Estimates for ideal, clean interfaces

Al(111)–PdSi(111) interface; surrogate r2SCAN+rVV10 (remark: this method has passed no lab check, and failed one on pairs that react); interface separation energy: 2.3 J/m^2
Sc(0001)–CaWO4(112) interface; surrogate r2SCAN+rVV10 (remark: this method failed a lab check: a work of adhesion's change between two substrates); interface separation energy: 2.4 J/m^2
cubic TaN(100)/TbHg(110); surrogate r2SCAN+rVV10; work of separation per unit area: 2.3 J/m^2
TiSi2(001) (Cmcm)/TaC(100); surrogate r2SCAN+rVV10; work of separation per unit area: 1.9 J/m^2
Pm-3m MgPd(111) on Fd-3m YNi2(111); surrogate r2SCAN+rVV10; work of separation per unit area: 2.9 J/m^2
TiN(100)/TiPtSn(100); surrogate r2SCAN+rVV10 (remark: this method failed a lab check: work of separation); work of separation per unit area: 1.7 J/m^2
Sn(100)–Ti2N(110) interface; surrogate r2SCAN+rVV10 (remark: this method has passed no lab check, and failed one on pairs that react); interface separation energy: 2.7 J/m^2
ScNi2(111)/MgMoN2(0001); surrogate r2SCAN+rVV10 (remark: this method failed a lab check: work of separation); work of separation per unit area: 4.1 J/m^2